## monoclinic SnMgAs₄O₁₂ (space group C2/c)
ML-r2SCAN+U results
remark: without LO-TO splitting
ω_max(Γ): 951 1/cm

## monoclinic RuGa₉Ti₂O₁₈ (space group P2/m)
ML-r2SCAN+U results
remark: without LO-TO splitting
ω_max(Γ): 791 1/cm

## CsRbSc2O4 (space group Pc)
ML-r2SCAN meta-GGA results
remark: without LO-TO splitting
ω_max(Γ): 728 1/cm

## Mg3GeO5 (space group Cmcm)
ML-HSE06 hybrid DFT results
remark: without LO-TO splitting
ω_max(Γ): 806 1/cm

## tetragonal WLa₂O₆ (space group I4̄2m)
ML-r2SCAN meta-GGA results
remark: without LO-TO splitting
ω_max(Γ): 906 1/cm

## Gd2NCl3 (space group Pbcn)
ML-r2SCANh results
remark: without LO-TO splitting
ω_max(Γ): 626 1/cm

## tetragonal Pd₁₂Hf₉Y₉N₂ (space group I4/mmm)
ML-r2SCAN meta-GGA results
remark: without LO-TO splitting
ω_max(Γ): 415 1/cm

## orthorhombic distrontium silicate (space group Pnma)
ML-HSE06 hybrid DFT results
remark: without LO-TO splitting
ω_max(Γ): 961 1/cm